A fitted model's guesses for possibly hypothetical materials (not calculations).

glassy Mg₀.₇₃Ba₀.₁₉Na₀.₀₈O₀.₇₄₇N₀.₁₄₂ by ML-r2SCAN+rVV10 (remark: a learned potential made the glass) → formation energy per atom (E_form) -2.37 eV/atom
ZnO(112̄0) [P6₃mc] covered by MoB(001) [I4₁/amd] by ML-r2SCAN+rVV10 (remark: this method failed a lab check) → work of separation per unit area 1.79 J/m^2
Sb6Te3S4O2 (space group Pnma) by ML-r2SCAN+rVV10 → formation energy from the elements -0.45 eV/atom
Mg₅Ag₂Sb₄ (space group P4̄2m, tetragonal), Nb_{Ag} center by ML-DD-RSH-CAM (remark: further charges may be stable) → trap level E_t − E_v (−/0) 0.68 eV